Estimated by a model fitted to DFT

- F-43m CuBr(100) on Pm-3m KZnF3(100): ML-estimated r2SCAN+rVV10 work of separation 0.5 J/m²
- Hf3Te2(001)/Cu2ZnSiS4(010) stack: ML-estimated r2SCAN+rVV10 (remark: this method failed a lab check: work of separation) work of separation 0.3 J/m²
- I4/mmm TiAl3(001) on I-42d CuInTe2(110): ML-estimated r2SCAN+rVV10 (remark: this method failed a lab check: work of separation) work of separation 1.7 J/m²
- MgAu(110)/Zr2Si(001) stack: ML-estimated r2SCAN+rVV10 work of separation 2.6 J/m²